| formula | symmetry | case | method | remark | result |
|---|---|---|---|---|---|
| Na4K2Si4O11 | P63/m, no. 176 | - | ML-r2SCAN+rVV10 | - | me* along c 0.50 mₑ |
| Zn2PtSc4 | R-3m, no. 166 | - | ML-r2SCAN | - | ε″ (interband, 0.5 eV) 68 |
| NiMgK2Si2O7 | P312, no. 149 | - | ML-r2SCAN+U shifted to the HSE06 gap | - | refractive index at 589 nm 1.66 |
| In4BaTe7 | Pmn21, no. 31 | - | ML-r2SCAN+rVV10 | - | valence-band separation Ev1 − Ev2 0.003 eV |
| RbHSeO3 | P-1, no. 2 | - | ML-r2SCAN+U | - | vib. free energy (100 K) 92.0 meV per atom |
| Gd12Bi2Sr6S27 | R3, no. 146 | - | ML-r2SCAN shifted to the HSE06 gap | - | refractive index nc at 589 nm 2.58 |
| SrBPO5 | P3121 | - | ML-r2SCAN | - | average phonon frequency 539 cm⁻¹ |
| Nb3Hg8 | R-3m, no. 166 | - | ML-r2SCAN+rVV10 | - | average acoustic velocity 1.36 km s⁻¹ |
| Be3BN3 | P63/m, no. 176 | substitutional aluminum on the beryllium site (Al_Be), at the chemical potential limit most favorable to the defect | ML-r2SCAN with HSE06 band edges | further charges may be stable | E_form at the VBM (q = +1) -1.49 eV |
| Au2SbF8 | C2/m, no. 12 | - | ML-r2SCAN+rVV10 | - | energy of the lowest plasmon mode 1.4 eV |
| Co2Pr2O3Se2 | I4/mmm, no. 139 | - | ML-r2SCAN | - | ΔE to next CB (same spin) 0.46 eV |
| Th3As5S | Pmmn, no. 59 | - | ML-r2SCAN+rVV10 | - | elastic stiffness constant C33 170 GPa |